# Learned estimates of DFT results for materials that may not exist (not first-principles results)

| compound | functional | remark | n-SBH [eV] |
|---|---|---|---|
| Ta₂Se/BiOCl monolayer junction | ML-r2SCAN+rVV10 with HSE06 band edges | this method failed a lab check | -0.29 |
| NbN(100)/ZrSe₂ monolayer junction | ML-r2SCAN+rVV10 with HSE06 band edges | this method failed a lab check | 0.21 |
| ZrSiTe/WSi₂N₄ monolayer junction | ML-r2SCAN+rVV10 with HSE06 band edges | this method failed a lab check | 1.90 |
| Ru(112̄0)/MoSSe monolayer (Se side down) junction | ML-r2SCAN+rVV10 with HSE06 band edges | this method failed a lab check | 1.02 |
| Ta₂Se/ZrS₂ monolayer junction | ML-r2SCAN+rVV10 with HSE06 band edges | this method failed a lab check | 0.26 |
| monolayer PtSe2 on Al(100) | ML-r2SCAN+rVV10 with HSE06 band edges | this method failed a lab check | 0.94 |
| Ir(110)/PdSe₂ monolayer junction | ML-r2SCAN+rVV10 with HSE06 band edges | this method failed a lab check | 1.04 |
| graphite/MoS₂ monolayer junction | ML-r2SCAN+rVV10 with HSE06 band edges | this method failed a lab check | 0.37 |
| monolayer GeS on TaSe2 | ML-r2SCAN+rVV10 with HSE06 band edges | this method failed a lab check | 2.13 |
| Mg(0001)/SnS₂ monolayer junction | ML-r2SCAN+rVV10 with HSE06 band edges | this method failed a lab check | 0.50 |
| monolayer h-BN on Mo(100) | ML-r2SCAN+rVV10 with HSE06 band edges | this method failed a lab check | 1.91 |
| Mo(110)/GaSe monolayer junction | ML-r2SCAN+rVV10 with HSE06 band edges | this method failed a lab check | 0.95 |
| TaSe₂/PbI₂ monolayer junction | ML-r2SCAN+rVV10 with HSE06 band edges | this method failed a lab check | 1.36 |
| WSi₂(110)/GaS monolayer junction | ML-r2SCAN+rVV10 with HSE06 band edges | this method failed a lab check | 0.59 |
| VSe₂/InSe monolayer junction | ML-r2SCAN+rVV10 with HSE06 band edges | this method failed a lab check | 1.05 |
| Ru(101̄0)/phosphorene monolayer junction | ML-r2SCAN+rVV10 with HSE06 band edges | this method failed a lab check | 0.58 |
| Au(111)/MoTe₂ monolayer junction | ML-r2SCAN+rVV10 with HSE06 band edges | this method failed a lab check | 0.62 |
| monolayer GaS on Ta(111) | ML-r2SCAN+rVV10 with HSE06 band edges | this method failed a lab check | 1.70 |
| Ti₂CCl₂/PtTe₂ monolayer junction | ML-r2SCAN+rVV10 with HSE06 band edges | this method failed a lab check | 0.76 |
| TiS₂/BiOCl monolayer junction | ML-r2SCAN+rVV10 with HSE06 band edges | this method failed a lab check | 1.27 |
| Ta(111)/SnS monolayer junction | ML-r2SCAN+rVV10 with HSE06 band edges | this method failed a lab check | 0.95 |
| Y(0001)/SnSe monolayer junction | ML-r2SCAN+rVV10 with HSE06 band edges | this method failed a lab check | 0.71 |
| NbN(100)/PbI₂ monolayer junction | ML-r2SCAN+rVV10 with HSE06 band edges | this method failed a lab check | 0.09 |